Cu1 O6 Y3(11̄0) surface [P1̄] was studied in ML-r2SCAN, where its ionization energy equals 6.1 eV.

Within ML-r2SCAN, B2 Hf1 Ta2 [Immm] is found to have a formation energy of -0.7 eV/atom.

Within ML-r2SCAN with HSE06 band edges, a hafnium-on-tantalum substitution in Al1 Ba4 O8 Ta1 [P2₁/c] (optimal growth conditions for forming the defect) (remark: further charges may be stable) is found to have a formation energy with Fermi level in mid gap of -0.9 eV.

Se4 Ti1 Zr1 [Cm] was studied in ML-HSE06, where its predicted band gap equals 0.5 eV.

Cd3 La1 P1 Se3 [R3m] was studied in ML-r2SCAN, where its mean lattice thermal conductivity with one isotope of each element at 300 K by the Boltzmann equation in r2SCAN equals 2.7 W/(m K).

Within ML-r2SCAN+rVV10, Sr7GeB14As15 [P-1] (remark: without LO-TO splitting) is found to have a highest zone-center phonon frequency of 989 cm-1.

Within ML-r2SCAN with HSE06 band edges, a nitrogen-on-oxygen substitution in H1 I1 Li2 O1 [Pnma] (optimal growth conditions for forming the defect) (remark: further charges may be stable) is found to have a formation energy with Fermi level in mid gap of 3.7 eV.

KGeSe3 [P-1] was studied in ML-r2SCAN+rVV10, where its hole mass equals 1.5 m_e.

Cs2 F6 W1 [I4/mmm] was studied in ML-HSE06, where its predicted band gap equals 2.2 eV.

Within ML-r2SCAN, amorphous Sn45Sb30Zn25 oxide (remark: a learned potential made the glass) is found to have a static dielectric constant of 15.

Within ML-r2SCAN with HSE06 band edges, an oxygen-on-fluorine substitution in Ba1 F4 Mg1 [Cmc2₁] (remark: further charges may be stable) is found to have a transition level above valence band (+1/0) of 1.9 eV.

Within ML-r2SCAN with hybrid band edges, an a-Er₀.₇Al₀.₃O₁.₅ gate dielectric on 4H-SiC (remark: a learned potential made the glass; this method failed a lab check; 4f levels left out) is found to have an electron barrier of 0.4 eV.

The (110) surface of UFeGa2 [P21/m] was studied in ML-r2SCAN, where its work function equals 4.0 eV.

double-layer FeO(OH) was studied in ML-r2SCAN+rVV10 (remark: this method failed a lab check), where its work of separation equals 0.91 J/m².

Within ML-r2SCAN, Ta alloyed with Cl (T = 400 K) is found to have a free energy of segregation to grain boundaries of -1.9 eV.

Within ML-r2SCAN, Au4 Y3 Zn7(001) surface [C2/m] is found to have a work function of 4.0 eV.

P3₁21 Te(101̄0) grown on P6₃/mcm Hf₅Si₃(101̄0) was studied in ML-r2SCAN+rVV10 (remark: this method failed a lab check), where its work of separation equals 3.0 J/m².

Se₆₄S₂₅As₁₁ glass was studied in ML-r2SCAN+rVV10 (remark: a learned potential made the glass), where its Young's modulus equals 11 GPa.

Ir on Cu's site in CuSbS3 [R-3] (in the growth that favours it most) was studied in ML-r2SCAN+rVV10 with HSE06 band edges (remark: further charges may be stable), where its formation energy with Fermi level in mid gap equals 0.8 eV.

Within ML-r2SCAN, VIr on amorphous Al2O3 (remark: a learned potential made the glass) is found to have a unrelaxed work of separation of 2.5 J/m².

Within ML-DD-RSH-CAM, S vacancy in Ac2Mg4TeS6 [P1] (remark: further charges may be stable) is found to have a transition level above valence band (+1/0) of 2.6 eV.

Within ML-r2SCAN, Cu2 Hg1 Th2 [Cmmm] is found to have a shear modulus of 27 GPa.

Al3 Ir1 Pt2 [P4/mmm] was studied in ML-r2SCAN, where its shear modulus equals 77 GPa.

β-Al0.25In0.25Ga1.5O3/β-Al1.25In0.5Ga0.25O3 on β-AlIn0.25Ga0.75O3(001) was studied in an ML model of a dielectric-dependent hybrid + spin-orbit coupling (remark: this method failed a lab check), where its electron barrier from the first layer into the second equals 0.4 eV.